ML-r2SCAN predicts that CaZnHf2N4 in Cmcm has a m*h,∥c of 0.7 m_e.
ML-r2SCAN+rVV10 gives KHgIrCl6 in P312 a m*h,∥c of 10 m_e.